# Properties predicted by machine learning for materials that may not exist (not first-principles results)

Q: What does ML-r²SCAN+rVV10 with HSE06 band edges give for I4/mmm TaNi2(112) on R-3m Bi2GeTe4(0001) (remark: this method failed a lab check)?
A: The electron barrier is -0.28 eV.

Q: What does ML-r²SCAN+rVV10 with HSE06 band edges give for the TiN(100)/MgSiAs₂(110) interface (remark: this method failed a lab check)?
A: The electron barrier is 0.93 eV.

Task: estimate the ML-r²SCAN+rVV10 with HSE06 band edges result for the Sn(110)/BaO₂(001) interface (remark: this method failed a lab check).
Answer: electron barrier 2.32 eV

Q: What does ML-r²SCAN+rVV10 with HSE06 band edges give for the NdHg(100)/Cu₂ZnGeTe₄(001) interface (remark: this method failed a lab check; 4f levels left out)?
A: The electron barrier is -0.02 eV.

Q: What does ML-r²SCAN+rVV10 with HSE06 band edges give for Pm-3m MgAg(110) on R-3m CuGaO2(01-12) (remark: this method failed a lab check)?
A: The electron barrier is 0.66 eV.

Task: estimate the ML-r²SCAN+rVV10 with HSE06 band edges result for the Co₂Si(100)/SrN₂O₆(100) interface (remark: this method failed a lab check).
Answer: electron barrier 1.33 eV

Q: What does ML-r²SCAN+rVV10 with HSE06 band edges give for the TiSi₂(001) (Fddd)/Cu₃TaS₄(110) interface (remark: this method failed a lab check)?
A: The electron barrier is 1.25 eV.

Q: What does ML-r²SCAN+rVV10 with HSE06 band edges give for the NbGe₂(0001)/KLaO₂(0001) interface (remark: this method failed a lab check)?
A: The electron barrier is 4.43 eV.

Q: What does ML-r²SCAN+rVV10 with HSE06 band edges give for the Ti₂AlC(0001)/SiB₃(010) interface (remark: this method failed a lab check)?
A: The electron barrier is 0.78 eV.

Q: What does ML-r²SCAN+rVV10 with HSE06 band edges give for the YSi(111)/TlBr(110) interface (remark: this method failed a lab check)?
A: The electron barrier is -0.24 eV.

Q: What does ML-r²SCAN+rVV10 with HSE06 band edges give for the Sm(0001)/YScO₃(001) interface (remark: this method failed a lab check; 4f levels left out)?
A: The electron barrier is 1.94 eV.

Task: estimate the ML-r²SCAN+rVV10 with HSE06 band edges result for the PdTe₂(0001)/BiOCl(001) interface (remark: this method failed a lab check).
Answer: electron barrier 0.08 eV

Q: What does ML-r²SCAN+rVV10 with HSE06 band edges give for the RuO₂(110)/ZnAs(001) interface, fit 2 (remark: this method failed a lab check)?
A: The electron barrier is 0.80 eV.

Q: What does ML-r²SCAN+rVV10 with HSE06 band edges give for the ZrSi₂(010)/SiO₂(101̄1) (P3₁21) interface (remark: this method failed a lab check)?
A: The electron barrier is 2.84 eV.

Q: What does ML-r²SCAN+rVV10 with HSE06 band edges give for the CuS(0001)/Ba₅Sb₄(201) interface (remark: this method failed a lab check)?
A: The electron barrier is 0.36 eV.

Task: estimate the ML-r²SCAN+rVV10 with HSE06 band edges result for the Pd₃S(001)/t-HfO₂(100) interface, fit 3 (remark: this method failed a lab check).
Answer: electron barrier 3.06 eV

Q: What does ML-r²SCAN+rVV10 with HSE06 band edges give for the RuAl(100)/BeO(101̄0) interface (remark: this method failed a lab check)?
A: The electron barrier is 4.99 eV.

Q: What does ML-r²SCAN+rVV10 with HSE06 band edges give for the hexagonal C(0001)/ScAlN₂(100) [wurtzite (11-20)] interface (remark: this method failed a lab check)?
A: The electron barrier is 3.58 eV.

Q: What does ML-r²SCAN+rVV10 with HSE06 band edges give for the Co₂FeSi(100)/BaHI(001) interface (remark: this method failed a lab check)?
A: The electron barrier is 1.11 eV.

Task: estimate the ML-r²SCAN+rVV10 with HSE06 band edges result for the CuAu(101)/WS₂(0001) interface (remark: this method failed a lab check).
Answer: electron barrier 0.57 eV

Task: estimate the ML-r²SCAN+rVV10 with HSE06 band edges result for the CuAl₂(101)/Th₃N₄(0001) interface (remark: this method failed a lab check).
Answer: electron barrier 0.57 eV

Q: What does ML-r²SCAN+rVV10 with HSE06 band edges give for the Ag(100)/BiTaO₄(010) interface (remark: this method failed a lab check)?
A: The electron barrier is 1.80 eV.

Q: What does ML-r²SCAN+rVV10 with HSE06 band edges give for Fm-3m Ni(110) on C2/m As2Te3(201), fit 2 (remark: this method failed a lab check)?
A: The electron barrier is 0.21 eV.

Task: estimate the ML-r²SCAN+rVV10 with HSE06 band edges result for Pm-3m RuAl(100) on I-42d AgAlSe2(101) (remark: this method failed a lab check).
Answer: electron barrier 0.97 eV

Q: What does ML-r²SCAN+rVV10 with HSE06 band edges give for the Co₂MnSi(110)/Na₃OCl(100) interface (remark: this method failed a lab check)?
A: The electron barrier is 0.62 eV.

Q: What does ML-r²SCAN+rVV10 with HSE06 band edges give for P63/mmc Ru(10-10) on F-43m ZnTe(100) (remark: this method failed a lab check)?
A: The electron barrier is 1.62 eV.

Task: estimate the ML-r²SCAN+rVV10 with HSE06 band edges result for the Al(111)/Ba₂ZnAs₂(010) interface (remark: this method failed a lab check).
Answer: electron barrier 0.38 eV

Task: estimate the ML-r²SCAN+rVV10 with HSE06 band edges result for the Fe(110)/Si₃Ge(112) [diamond structure (110)] interface (remark: this method failed a lab check).
Answer: electron barrier 0.36 eV

Q: What does ML-r²SCAN+rVV10 with HSE06 band edges give for the ZrSi₂(010)/trigonal GeO₂(101̄0) interface (remark: this method failed a lab check)?
A: The electron barrier is 0.80 eV.

Q: What does ML-r²SCAN+rVV10 with HSE06 band edges give for the RuAl(110)/MgO(100) interface (remark: this method failed a lab check)?
A: The electron barrier is 3.44 eV.

Q: What does ML-r²SCAN+rVV10 with HSE06 band edges give for the HfRu(110)/InP(100) interface (remark: this method failed a lab check)?
A: The electron barrier is 0.52 eV.

Task: estimate the ML-r²SCAN+rVV10 with HSE06 band edges result for the PdAs₂(110)/MgNb₂O₆(100) interface (remark: this method failed a lab check).
Answer: electron barrier 2.07 eV